Estimated by a model fitted to DFT

[ML-predicted r2SCAN+rVV10] CoGa (110)/LaScO3 (001) (remark: this method failed a lab check: work of separation): ideal work of separation (W_sep) = 1.34 J m⁻²
[ML-predicted r2SCAN+rVV10] Ti2C (100)/TiNiSn (110) (remark: this method failed a lab check: work of separation): ideal work of separation (W_sep) = 3.53 J m⁻²
[ML-predicted r2SCAN+rVV10] P6/mmm LaCu2(0001) on P63/mmc Cr2AlC(0001): ideal work of separation (W_sep) = 3.75 J m⁻²
[ML-predicted r2SCAN+rVV10] SrHfO3 (010)/SrS (100): ideal work of separation (W_sep) = 1.82 J m⁻²
[ML-predicted r2SCAN+rVV10] Hf2Ge (112)/Ti6O (10-10): ideal work of separation (W_sep) = 4.28 J m⁻²
[ML-predicted r2SCAN+rVV10] NaInS2 (10-14)/InGaP2 (112) [zincblende (110)]: ideal work of separation (W_sep) = 0.61 J m⁻²
[ML-predicted r2SCAN+rVV10] MoP (10-10)/MoSi2 (110): ideal work of separation (W_sep) = 2.34 J m⁻²
[ML-predicted r2SCAN+rVV10] Ni (111) coating on SnO2-terminated cubic perovskite-type BaSnO3 (001) (remark: this method failed a lab check: a work of adhesion's change between two substrates): separation work = 2.02 J m⁻²